Estimates, from a fitted model

Columns: ML-estimated nanoindentation hardness [GPa]; ML-estimated thermal conductivity λ [W/(cm K)]; ML-estimated polycrystalline bulk modulus [gigapascals]
Ti1.044In1.17Al0.78Pd0.006 3.46, 0.161, 90
DyGa₆ 3.26, 0.211, 71
Al₄SiO₄ 10.7, 0.072, 110
Br₂TlC 0.62, 0.0070, 16
Sn₀.₉₅Pb₀.₀₅I₄ 0.56, 0.00421, 9
HfScTi 2.19, 0.143, 80
Ca₀.₉₈Eu₀.₀₂Se 2.02, 0.071, 54
Tb₃In₅O₁₂ [Ia-3d, No. 230] 10.1, 0.061, 160
Hf₅Pd₃Au 4.80, 0.120, 150
SiBMo 17.2, 0.300, 240